HgSc₂SeS₃ in P1 (temperature: 300 K) was studied in ML-r2SCAN+rVV10, where its isotopically pure lattice thermal conductivity equals 1.68 W/(m K).

ZrV₄O₁₂ in I4₁/acd was studied in ML-DFT-HSE06, where its predicted band gap equals 3.72 eV.

Within ML-HSE06 + spin-orbit coupling, the InGaAs (6.25% In)/ZnCdS (50% Zn) heterojunction grown on GaAs₀.₁₈₇₅Sb₀.₈₁₂₅(001) (remark: this method failed a lab check) is found to have a hole barrier from the first layer into the second of 1.30 eV.

amorphous Ge80Ni20 oxide was studied in ML-DFT-r2SCAN (remark: a learned potential made the glass), where its static dielectric constant equals 6.78.